1. Ni8Ta5 (space group R-3m): ML-r²SCAN stiffness matrix element C13 147 GPa